compound & functional & areal energy density of the interface [J m-2] \\
\hline
MnSb on a c-BN (001) substrate & ML-DFT (r2SCAN) & 4.95 \\
Ti2Ga on AlP(001) & ML-DFT (r2SCAN) & 0.35 \\
V₃Ge on a Si (100) substrate, with Ge segregation & ML-DFT (r2SCAN) & 0.93 \\
HfNi₂Ga on a 3C-SiC (100) substrate & ML-DFT (r2SCAN) & 1.34 \\
TiSi₂ on a ZnO (101̄0) substrate & ML-DFT (r2SCAN) & -0.30 \\
PdCu on an InAlP₂ (110) substrate & ML-DFT (r2SCAN) & -0.13 \\
LaH₂ on a Ge (111) substrate & ML-DFT (r2SCAN) & -0.29 \\
WGe₂ on an InGaP₂ (110) substrate & ML-DFT (r2SCAN) & 1.15 \\
RhSn₂ on a Ge (111) substrate & ML-DFT (r2SCAN) & 0.64 \\
Pd3Sn on InGaAs2(001) & ML-DFT (r2SCAN) & 0.59 \\
WN on AlGaAs2(001) & ML-DFT (r2SCAN) & -1.28 \\
ErSb on β-Ga2O3(-201) & ML-DFT (r2SCAN) & -3.23 \\